ML-hybrid DFT (HSE06) predicts that Sr5YGa6SbO18 (space group P-3) has an optical permittivity ε_opt of 3.15.